{"compound": "Li2MgY", "space_group": "P4/mmm, tetragonal", "method": "ML-r²SCAN", "unscreened Drude ħω_p [eV]": 4.33}
{"compound": "Co3Ge2Ir2Mg", "space_group": "P3m1, trigonal", "method": "ML-r²SCAN", "unscreened Drude ħω_p [eV]": 3.77}
{"compound": "Co3GeV2", "space_group": "P63/mmc, hexagonal", "method": "ML-r²SCAN", "unscreened Drude ħω_p [eV]": 2.35}
{"compound": "Cu2GaLa2", "space_group": "C2/m, monoclinic", "method": "ML-r²SCAN", "unscreened Drude ħω_p [eV]": 2.59}
{"compound": "CoInLa", "space_group": "P21/c, monoclinic", "method": "ML-r²SCAN", "unscreened Drude ħω_p [eV]": 2.13}
{"compound": "Al2Ga", "space_group": "Fd-3m, cubic", "method": "ML-r²SCAN", "unscreened Drude ħω_p [eV]": 10.28}
{"compound": "CaGe4Ni", "space_group": "Immm, orthorhombic", "method": "ML-r²SCAN", "unscreened Drude ħω_p [eV]": 4.78}
{"compound": "AgCuIn2V3", "space_group": "C2/m, monoclinic", "method": "ML-r²SCAN", "unscreened Drude ħω_p [eV]": 2.62}
{"compound": "Ga4Ir3La5Sr8", "space_group": "R-3, rhombohedral", "method": "ML-r²SCAN", "unscreened Drude ħω_p [eV]": 1.40}
{"compound": "AlNb6S5Te3", "space_group": "P-6, hexagonal", "method": "ML-r²SCAN", "unscreened Drude ħω_p [eV]": 1.66}
{"compound": "WNi4Ag", "space_group": "Pmmm", "method": "ML-r²SCAN", "unscreened Drude ħω_p [eV]": 4.41}
{"compound": "Ba3Ni4Pt2", "space_group": "C2/m, monoclinic", "method": "ML-r²SCAN", "unscreened Drude ħω_p [eV]": 2.38}
{"compound": "Al2Nb2Pb2Ti6Y", "space_group": "P3m1, trigonal", "method": "ML-r²SCAN", "unscreened Drude ħω_p [eV]": 2.00}
{"compound": "Ni3Si2Y2", "space_group": "C2/m, monoclinic", "method": "ML-r²SCAN", "unscreened Drude ħω_p [eV]": 3.62}
{"compound": "Be15Ca2Ti2", "space_group": "R-3m, rhombohedral", "method": "ML-r²SCAN", "unscreened Drude ħω_p [eV]": 2.64}
{"compound": "Y6Pt2Pa3Se", "space_group": "C2/m", "method": "ML-r2SCAN+rVV10", "unscreened Drude ħω_p [eV]": 1.79}
{"compound": "Sb6Sr12Tl2Y9Zn3", "space_group": "I4/mmm, tetragonal", "method": "ML-r²SCAN", "unscreened Drude ħω_p [eV]": 1.64}
{"compound": "GaMg4Mn3", "space_group": "R-3m, rhombohedral", "method": "ML-r²SCAN", "unscreened Drude ħω_p [eV]": 3.97}
{"compound": "In6MgY", "space_group": "P-6m2, hexagonal", "method": "ML-r²SCAN", "unscreened Drude ħω_p [eV]": 5.82}
{"compound": "Au10BaSc2", "space_group": "Fmmm, orthorhombic", "method": "ML-r²SCAN", "unscreened Drude ħω_p [eV]": 3.76}
{"compound": "MgNiRuP2", "space_group": "I-4m2", "method": "ML-r²SCAN", "unscreened Drude ħω_p [eV]": 3.20}
{"compound": "La2Ir4ScGe3", "space_group": "P-4m2", "method": "ML-r²SCAN", "unscreened Drude ħω_p [eV]": 3.23}
{"compound": "Ba3La5Si12Pd2Ru3", "space_group": "I-4m2", "method": "ML-r²SCAN", "unscreened Drude ħω_p [eV]": 2.15}
{"compound": "Ca2Zn4Ga5Ni8", "space_group": "P-62m", "method": "ML-r2SCAN+rVV10", "unscreened Drude ħω_p [eV]": 3.96}